Machine-learning estimates for materials that may not exist (not calculations).

Calculations on Ba4NiLu3O12 in Im-3m with ML-r2SCAN+U yield a ratio of bulk to shear moduli (K/G) of 1.7.